Crystal, Symmetry, Theory, Result
DyWO4Br, #12, ML-r2SCAN, effective mass of a hole (m*_h) 1.1 mₑ
Cr2GdBr4Cl2, #1, ML-r²SCAN+U, effective mass of a hole (m*_h) 9 mₑ
Cs2FeCrO4, #70, ML-r²SCAN+rVV10, effective mass of a hole (m*_h) 9 mₑ
NaMnFeO5, #36, ML-r2SCAN, effective mass of a hole (m*_h) 4 mₑ
RbNd2TaP4O16, #14, ML-r2SCAN, effective mass of a hole (m*_h) 15 mₑ
SrCaMoTe4, #62, ML-r2SCAN, effective mass of a hole (m*_h) 0.7 mₑ
NH4Gd(Tm2O4)2·H2O, P2/c, ML-r²SCAN+rVV10, effective mass of a hole (m*_h) 4 mₑ
La2Mg3N4, #15, ML-r2SCAN, effective mass of a hole (m*_h) 1.2 mₑ
LiAl2O2N, #26, ML-r2SCAN, effective mass of a hole (m*_h) 2.9 mₑ
LiTiVO4, #78, "ML-r²SCAN+rVV10, averaged at 300 K", ⟨m_h*⟩ 11 mₑ
C17H14BO3, P-1, ML-r²SCAN+rVV10, effective mass of a hole (m*_h) 7 mₑ
Al3AsS3, #8, ML-r2SCAN, effective mass of a hole (m*_h) 1.0 mₑ
Rb2PbNiO4, C2, ML-r²SCAN+U, effective mass of a hole (m*_h) 5 mₑ
Y4PtO4(PO4)3, #1, ML-r²SCAN+rVV10, effective mass of a hole (m*_h) 12 mₑ
BaPdF4, #70, ML-r2SCAN, effective mass of a hole (m*_h) 9 mₑ
Rb3CuS2, #167, ML-r²SCAN+rVV10, effective mass of a hole (m*_h) 10 mₑ